All values below are estimates from a machine-learned model of what the named method would give, not calculations or measurements. Some random noise has been added.

According to ML-DFT (r2SCAN), the relaxed work of separation (cost per unit area of detaching the film, with the impurity on the more favourable face) for the Bi(0001)/Ti2N(111) stack with aluminum at an areal density of 9.3 nm^-2 between the layers (remark: not checked against measurements) equals about 0.76 J m-2.
In this work, the relaxed separation work (lower of the values for leaving the impurity on the film or on the substrate) for Au(001) deposited over hydrogen at a coverage of 1.00 ML on MoB2(10-14) (remark: not checked against measurements) at the ML-DFT (r2SCAN) level is about 0.55 J m-2.
System: interstitial cobalt at the junction of Gd3Si5 (AlB2 type with ordered vacancies) and Si(110) (remark: an idealized interface); functional: ML-DFT (r2SCAN); segregation energy (best interface site versus semiconductor bulk, negative values favour pile-up): -1.9 eV.
Our ML-hybrid DFT (HSE06) estimate of the trap binding energy (last interstitial only, all species neutral, positive if trapped) for the chlorine interstitial bound to a single Zn4V defect in germanium (Ge) is 5.2 eV.
Applied to ScGa (relaxed from COD 2310243) on SiGe(001) with the Sb_Si substitutional defect at the interface (remark: an idealized interface), ML-DFT (r2SCAN) gives the segregation energy as about -0.4 eV.
Our ML-r²SCAN+rVV10 estimate of the separation energy per unit area (after relaxation, impurity kept on the side that minimizes the energy) for an overlayer of Co(0001) on Al-terminated V2AlC(0001) with boron at 11.9 atoms per nm² at the buried interface (remark: this method has passed no lab check, and failed one on pairs that react) is 2.8 J m-2.
For a system consisting of an extra sulfur atom between lattice sites added to a vacant site bordered by three B in substitutional positions in elemental silicon (Si) (remark: all defects neutral), the ML-hybrid DFT (HSE06) binding energy of the added interstitial is about 5.2 eV.
